Machine-learning estimates, not calculations

{"formula": "alpha-aluminum oxide", "sg": "R3̄c, #167", "case": "tin atom occupying an aluminum lattice site adjacent to a scandium atom occupying an aluminum lattice site", "xc": "estimated HSE06", "binding energy (positive if they attract) (Sc_Al(-2) + Sn_Al(-1) → Sc_Al–Sn_Al(-3)) [eV]": 0.64}
{"formula": "alpha-quartz germania", "sg": "P3₁21, #152", "case": "tantalum atom occupying a germanium lattice site adjacent to a magnesium atom occupying a germanium lattice site", "xc": "ML-estimated HSE06", "binding energy (positive if they attract) (Fermi level at the conduction band's bottom) [eV]": 1.46}
{"formula": "m-hafnia", "case": "interstitial copper atom adjacent to a silicon atom occupying an oxygen lattice site", "xc": "ML-HSE06", "binding energy (positive if they attract) (between neutral defects) [eV]": 3.13}
{"formula": "silicon (Si)", "case": "vanadium at a substitutional site adjacent to antimony at a substitutional site", "xc": "ML-HSE06", "binding energy (positive if they attract) (Sb_Si(+1) + vanadium_Si(0) → Sb_Si–vanadium_Si(+1)) [eV]": 0.29}
{"formula": "m-zirconium dioxide", "case": "zirconium monovacancy adjacent to a nitrogen atom occupying an oxygen lattice site", "xc": "ML-estimated HSE06", "binding energy (positive if they attract) (N_O(-1) + v_Zr(-1) → N_O–v_Zr(-2)) [eV]": 2.28}
{"formula": "zinc blende ZnS", "case": "sulfur monovacancy adjacent to a titanium atom occupying a zinc lattice site", "xc": "ML-estimated HSE06", "binding energy (positive if they attract) (Ti_Zn(+1) + v_S(+2) → Ti_Zn–v_S(+3)) [eV]": -0.68}
{"formula": "rutile stannic oxide", "case": "antimony atom occupying a tin lattice site adjacent to a chlorine atom occupying an oxygen lattice site", "xc": "ML-predicted HSE06", "binding energy (positive if they attract) (Cl_O(+1) + Sb_Sn(+1) → Cl_O–Sb_Sn(+2)) [eV]": -0.61}
{"formula": "alpha-stannous oxide", "sg": "P4/nmm, #129", "case": "boron atom occupying a tin lattice site adjacent to an aluminum atom occupying a tin lattice site", "xc": "ML-HSE06", "binding energy (positive if they attract) (Al_Sn(0) + B_Sn(+1) → Al_Sn–B_Sn(+1)) [eV]": 0.29}
{"formula": "aluminum nitride (AlN)", "case": "zirconium atom occupying an aluminum lattice site adjacent to a lanthanum atom occupying an aluminum lattice site", "xc": "ML-HSE06", "binding energy (positive if they attract) (La_Al(+1) + Zr_Al(+1) → La_Al–Zr_Al(+2)) [eV]": -0.22}
{"formula": "ordered Hf₀.₅Zr₀.₅O₂", "sg": "Pc, #7", "case": "hafnium monovacancy adjacent to a lanthanum atom occupying a hafnium lattice site, an ordered alloy", "xc": "ML-HSE06", "binding energy (positive if they attract) (La_Hf(-1) + v_Hf(-4) → La_Hf–v_Hf(-5)) [eV]": -0.16}
{"formula": "beta-gallium(III) oxide", "sg": "C2/m, #12", "case": "gallium monovacancy adjacent to a calcium atom occupying a gallium lattice site", "xc": "ML-predicted HSE06", "binding energy (positive if they attract) (Ca_Ga(+1) + v_Ga(+1) → Ca_Ga–v_Ga(+2)) [eV]": 1.71}
{"formula": "C", "sg": "Fd-3m", "case": "Ga on C's site next to S on C's site", "xc": "ML-HSE06", "binding energy (positive if they attract) (Ga_C(-1) + S_C(0) → Ga_C–S_C(-1)) [eV]": 0.54}